Rough figures, taken from calculations and perturbed at random

Calculations on the V_Si-F_i complex in 4H-SiC with approximate HSE06 (remark: v_Si–F_i can rearrange into a lower defect; v_Si can rearrange into a lower defect) yield a pair binding energy (v_Si(-2) + F_i(-1) → v_Si–F_i(-3)) of 1.67 eV.